# ML estimates for materials that may not exist (not simulated directly)

We ran ML-r²SCAN on ScMg₂Pd (space group Fm3̄m) and found that its ω_p is 4.53 eV.
When amorphous Si84Sc16 oxide is calculated with ML-r²SCAN (remark: a learned potential made the glass), the estimated E_g (with band tails) is 4.58 eV.
When P4O7Se (space group P-1) is calculated with ML-r2SCANh, the formation energy from the elements is -1.71 eV per atom.
We ran ML-r2SCAN+rVV10 on a-P–N–H (64 at.% P, 18 at.% N and 18 at.% H, density 2.211 g/cm³) (remark: a learned potential made the glass) and found that its formation energy per atom (E_form) is -0.10 eV per atom.